Approximate values from a learned model for materials that may not exist (not simulated directly)

## MoMnSn$_6$ (P4/mmm, tetragonal)
ML-r2SCAN results
interband ε2 (1.25 eV): 39.6

## Hf$_4$BeGaN (P$\bar{3}$m1, trigonal)
ML-r2SCAN results
interband ε2 (1.25 eV): 23.0

## Ga(O$_2$)$_4$ (P$\bar{1}$, triclinic)
ML-r2SCAN+rVV10 results
interband ε2 (1.25 eV): 1.47

## CaGaAl (P4/nmm)
ML-r2SCAN results
interband ε2 (1.25 eV): 12.7

## BaAg$_4$Zn$_4$ (I4/m, tetragonal)
ML-r2SCAN results
interband ε2 (1.25 eV): 30.2

## Pt$_5$GaBi (P4/mmm, tetragonal)
ML-r2SCAN results
interband ε2 (1.25 eV): 57.2

## Ba2Pt4InGe3 (P-4m2)
ML-r2SCAN results
interband ε2 (1.25 eV): 24.8

## rhodium tin germanide (RhSnGe2) (No. 26)
ML-r2SCAN results
interband ε2 (1.25 eV): 29.5

## Y$_6$N$_3$SeF$_2$ (C2/m, monoclinic)
ML-r2SCAN results
interband ε2 (1.25 eV): 17.5

## Pd$_2$NbRh$_3$ (Pm, monoclinic)
ML-r2SCAN results
interband ε2 (1.25 eV): 49.0

## RbBa$_2$La$_{14}$Ga$_7$Ni$_{24}$Sn$_{32}$ (Pmmn, orthorhombic)
ML-r2SCAN results
interband ε2 (1.25 eV): 23.1

## PtIrAu (P4/nmm, tetragonal)
ML-r2SCAN results
interband ε2 (1.25 eV): 55.6

## Sc$_2$MnMg$_3$ (P6$_3$/mmc, hexagonal)
ML-r2SCAN results
interband ε2 (1.25 eV): 23.2

## La2Nb15ZnMo12 (P4/mmm)
ML-r2SCAN results
interband ε2 (1.25 eV): 43.3

## Zr3Ti2Co5P5Pd4 (Amm2)
ML-r2SCAN results
interband ε2 (1.25 eV): 31.6

## ScHfAs$_3$ (C2/m, monoclinic)
ML-r2SCAN results
interband ε2 (1.25 eV): 16.4

## La$_2$Pt$_4$GaSi$_3$ (P$\bar{4}$m2, tetragonal)
ML-r2SCAN results
interband ε2 (1.25 eV): 21.4

## Ag$_3$Au$_2$Bi (Fddd, orthorhombic)
ML-r2SCAN results
interband ε2 (1.25 eV): 37.0

## SrCaP2Os4 (P3m1)
ML-r2SCAN results
interband ε2 (1.25 eV): 19.7

## Hf3Ni12Bi (P4/mmm)
ML-r2SCAN results
interband ε2 (1.25 eV): 44.3

## YInGe (Cmcm)
ML-r2SCAN results
interband ε2 (1.25 eV): 30.0

## HfCu$_4$Ge$_2$ (P4$_2$/mnm, tetragonal)
ML-r2SCAN results
interband ε2 (1.25 eV): 25.9

## Sr$_2$DyAl$_3$In$_3$Ni (P$\bar{6}$2m, hexagonal)
ML-r2SCAN results
interband ε2 (1.25 eV): 33.3

## Ba$_5$MgAl$_4$ (Fm$\bar{3}$m, cubic)
ML-r2SCAN results
interband ε2 (1.25 eV): 21.0

## ZrGe$_3$ (I4/mmm, tetragonal)
ML-r2SCAN results
interband ε2 (1.25 eV): 39.5

## SrSc$_2$Cu$_6$Ni$_9$ (P4/mmm, tetragonal)
ML-r2SCAN results
interband ε2 (1.25 eV): 32.9

## VMoIr$_4$ (C2/m, monoclinic)
ML-r2SCAN results
interband ε2 (1.25 eV): 50.6

## K$_3$Cu$_8$Te$_2$S$_4$ (C2/m, monoclinic)
ML-r2SCAN results
interband ε2 (1.25 eV): 1.81

## ErBe$_{13}$ (Fm$\bar{3}$c, cubic)
ML-r2SCAN results
interband ε2 (1.25 eV): 14.4

## Zr2Ru5ZnB2 (P4/mbm)
ML-r2SCAN results
interband ε2 (1.25 eV): 26.5

## TmRuGe (P$\bar{6}$2m, hexagonal)
ML-r2SCAN results
interband ε2 (1.25 eV): 27.1

## ZnCo$_2$MoN$_2$ (Fm$\bar{3}$m, cubic)
ML-r2SCAN results
interband ε2 (1.25 eV): 35.0